# Surrogate-model predictions for materials that may not exist

Task: estimate the ML-r²SCAN result for Sr2MoRhZn6 (Fm-3m).
Answer: reflectivity (650 nm) 37.6 %

Task: estimate the ML-r2SCAN+rVV10 shifted to the HSE06 gap result for GaBe₃Rb₁₂SbAs₆ (Cc, No. 9).
Answer: refractive index for 589 nm light polarised parallel to the c-axis 3.04

Q: What does ML-r²SCAN give for Sn₃Mg (P6₃/mmc, No. 194)?
A: The F_vib(50 K) is 16.6 meV per atom.

Task: estimate the ML-r²SCAN result for Cr₆HfP₄ (P3̄m1, No. 164).
Answer: elastic stiffness C11 240 GPa

Q: What does ML-r2SCAN+rVV10 give for Pm-3m ScPt3(100) on P4/mmm CoPt(001)?
A: The minimum distance across the interface d_min is 2.58 Å.

Q: What does ML-r²SCAN give for Hf2TiS4 (C2/m)?
A: The volume per atom is 19.0 Å³ per atom.

Task: estimate the ML-r2SCAN+rVV10 result for C₉H₁₉Br₂N₃O₅Pt (P1̄, No. 2).
Answer: bandgap calculated with spin–orbit coupling (SOC) 2.49 eV

Q: What does ML-r2SCAN+rVV10 shifted to the HSE06 gap give for Ca₄SrBa₇As₈ (P2₁/c, No. 14)?
A: The absorption threshold for vertical transitions at α = 10 μm⁻¹ is 2.30 eV.

Q: What does ML-r2SCAN shifted to the HSE06 gap give for CrO3 (P6/mmm)?
A: The ordinary index n_o at 589 nm (E ⊥ c) is 2.99.

Q: What does ML-r²SCAN give for AlMo₆V₅ (Immm, No. 71)?
A: The spin polarization of the current is -4 %.

Q: What does ML-r2SCAN+rVV10 shifted to the HSE06 gap give for Y₂PoTe₂ (Immm, No. 71)?
A: The absorption threshold for vertical transitions at α = 10 μm⁻¹ is 2.22 eV.

Task: estimate the ML-r2SCAN+rVV10 result for AgLa₃N (Cmcm, No. 63).
Answer: elastic stiffness C66 16.7 GPa

Task: estimate the ML-r²SCAN result for ZnNiY (Pnma, No. 62).
Answer: VLT (10 nm film) 23.4 %

Q: What does ML-r²SCAN give for Ti₂Zn₂Y₃ (C2/m, No. 12)?
A: The root-mean-square Fermi velocity is 2.00 ×10⁵ m/s.

Task: estimate the ML-r2SCAN+U and HSE06 result for Co2V2O5(SO3)2 (P21/m).
Answer: ω_LO,max 1229 cm⁻¹

Task: estimate the ML-r2SCAN+rVV10 with HSE06 band edges result for BeS(110) on top of Cu₃PSe₄(010).
Answer: conduction band step from Cu₃PSe₄ to BeS 1.26 eV